Machine-learning estimates, not calculations

Pnma BiCuS2(001) on F-43m TiPtGe(100) / ML-predicted r2SCAN+rVV10 / work of separation per unit area: 1.84 J m-2
Fm-3m Ni(100) on Fm-3m ThO2(111) / ML-predicted r2SCAN+rVV10 (remark: this method failed a lab check: work of separation) / work of separation per unit area: 1.46 J m-2
film of Pm-3m ZrIr3(100) on Im-3m Mo(110) / ML-predicted r2SCAN+rVV10 / work of separation per unit area: 5.94 J m-2
film of C2/m TaAs2(10-1) on Pm-3m HoTl(111) / ML-predicted r2SCAN+rVV10 / work of separation per unit area: 2.3 J m-2